ML-r²SCAN gives YLa2Al3 (space group P4/mmm) a compression modulus of 56 GPa.
ML-r²SCAN predicts that PtYSr (space group #63) has a compression modulus of 37.1 GPa.
ML-r2SCAN+rVV10 gives NpRb$_3$Cs$_2$O$_6$ (space group #12) a compression modulus of 43.5 GPa.
ML-r²SCAN predicts that Pt$_6$LaSi$_2$ (space group #191) has a compression modulus of 189 GPa.